Machine-learning estimates for real and hypothetical materials

| compound | theory | n-type SBH [eV] |
|---|---|---|
| Au(001) on MgF2(101) (rutile structure) | ML-r²SCAN+rVV10 with HSE06 band edges | 3.82 |
| interface between Cu(001) and rutile-type SiO$_{2}$(100) | ML-r²SCAN+rVV10 with HSE06 band edges | 2.26 |